Estimated by a model fitted to DFT

## alpha-SnO, magnesium-nitrogen pair (Mg_{Sn}–N_{O})
ML-DFT-HSE06 results
binding energy (positive if they attract) (Mg_Sn(0) + N_O(-1) → Mg_Sn–N_O(-1)): 0.11 eV

## 4H-SiC, oxygen-potassium pair (O_{C}–K_{i})
ML-DFT-HSE06 results
remark: shallow levels aren't counted
transition level below conduction band (+3/+2): 1.99 eV

## Ge (#227), interstitial iodine (I_{i}) diffusion, diamond-cubic, 1+ charge state
ML-DFT-r2SCAN results
migration barrier: 1.59 eV

## zinc-blende AlAs (F-43m), Cl on As's site next to S on As's site
ML-estimated DFT-HSE06 results
remark: shallow levels aren't counted
transition level above valence band (+3/+1): 0.93 eV

## wurtzite AlN (#186), scandium-cobalt pair (Sc_{Al}–Co_{i})
ML-predicted DFT-HSE06 results
remark: shallow levels aren't counted
transition level above valence band (+2/+1): 1.59 eV

## beta-Si3N4, sulfur-tin pair (S_{N}–Sn_{Si})
ML-predicted DFT-HSE06 results
binding energy (positive if they attract) (S_N(+1) + Sn_Si(0) → S_N–Sn_Si(+1)): 0.06 eV

## GaSb (#216), diffusion of gallium-site silicon via gallium vacancies, zinc-blende, 1- charge state
estimated DFT-r2SCAN results
migration barrier: 1.73 eV

## diamond cubic Si (Fd-3m), Te on Si's site next to interstitial Mn
surrogate DFT-HSE06 results
binding energy (positive if they attract) (between neutral defects): 0.8 eV

## Cu2O (Pn-3m), Ca on Cu's site next to Mo on Cu's site
estimated DFT-HSE06 results
binding energy (positive if they attract) (Ca_Cu(+1) + Mo_Cu(0) → Ca_Cu–Mo_Cu(+1)): 0.2 eV

## beta-Ga2O3 (C2/m), vacancy of O next to interstitial Be
estimated DFT-HSE06 results
binding energy (positive if they attract) (v_O(+2) + Be_i(+2) → v_O–Be_i(+4)): -1.09 eV

## tetragonal SrTiO3, calcium-fluorine pair (Ca_{Sr}–F_{O})
estimated DFT-HSE06 results
binding energy (positive if they attract) (Ca_Sr(0) + F_O(+1) → Ca_Sr–F_O(+1)): -0.15 eV

## bixbyite In2O3 (#206), silicon-manganese pair (Si_{In}–Mn_{i})
ML-estimated DFT-HSE06 results
binding energy (positive if they attract) (Si_In(+1) + Mn_i(0) → Si_In–Mn_i(+1)): 0.68 eV

## wurtzite GaN, sodium-phosphorus pair (Na_{Ga}–P_{N})
ML-DFT-HSE06 results
binding energy (positive if they attract) (Fermi level at the valence band's top): 3.7 eV

## alpha-Al2O3 (R-3c), Ga on Al's site next to N on O's site
ML-predicted DFT-HSE06 results
binding energy (positive if they attract) (between neutral defects): 0.15 eV

## hexagonal La2O3 (P-3m1), Al on La's site next to Se on O's site
estimated DFT-HSE06 results
binding energy (positive if they attract) (Al_La(+1) + Se_O(+6) + h⁺ → Al_La–Se_O(+8)): 1.67 eV

## molybdenite (MoS2) (#194), fluorine-selenium pair (F_{S}–Se_{S})
ML-DFT-HSE06 results
binding energy (positive if they attract) (F_S(+1) + Se_S(0) → F_S–Se_S(+1)): 0.03 eV

## zircon (ZrSiO4), gallium-titanium pair (Ga_{Si}–Ti_{Si})
ML-DFT-HSE06 results
binding energy (positive if they attract) (between neutral defects): 0.11 eV

## monoclinic HfO2 (#14), beryllium-titanium pair (Be_{Hf}–Ti_{Hf})
ML-predicted DFT-HSE06 results
remark: shallow levels aren't counted
transition level above valence band (0/-2): 1.45 eV

## sphalerite-type CdTe, magnesium-zirconium pair (Mg_{Cd}–Zr_{Cd})
surrogate DFT-HSE06 results
binding energy (positive if they attract) (between neutral defects): 0.05 eV

## ZnTe (#216), interstitial arsenic (As_{i}) diffusion, zinc-blende, 1- charge state
ML-DFT-r2SCAN results
migration barrier: 0.59 eV

## monoclinic ZrO2 (#14), phosphorus-tungsten pair (P_{O}–W_{Zr})
surrogate DFT-HSE06 results
binding energy (positive if they attract) (P_O(-1) + W_Zr(+1) → P_O–W_Zr(0)): 1.03 eV

## α-quartz SiO2, yttrium-fluorine pair (Y_{Si}–F_{i})
ML-predicted DFT-HSE06 results
binding energy (positive if they attract) (Y_Si(-1) + F_i(0) → Y_Si–F_i(-1)): 1.34 eV

## InGaZnO4 (#10), selenium-tungsten pair (Se_{O}–W_{In}), ordered alloy phase
estimated DFT-HSE06 results
binding energy (positive if they attract) (Se_O(0) + W_In(+2) → Se_O–W_In(+2)): 0.13 eV

## BN (F-43m), Be on B's site next to In on B's site
estimated DFT-HSE06 results
remark: shallow levels aren't counted
transition level above valence band (0/-1): 1.25 eV